{"compound": "Ti3C3N", "space_group": "Cm", "method": "ML-r²SCAN", "room-temperature resistivity [μΩ cm]": 34.1}
{"compound": "RbBr(110) grown on Lu2Ti2O7(100), lattice match 3", "method": "ML-r2SCAN+rVV10", "remark": "this method failed a lab check", "work of separation W_sep [J/m^2]": 0.57}
{"compound": "V3AlC2", "space_group": "P6_3/mmc", "system": "point defect Vac_C[0], C-rich", "method": "ML-r²SCAN", "ΔE_f [eV]": 1.25}
{"compound": "TiMo2C2", "space_group": "R-3m", "method": "ML-r²SCAN", "room-temperature resistivity [μΩ cm]": 23.5}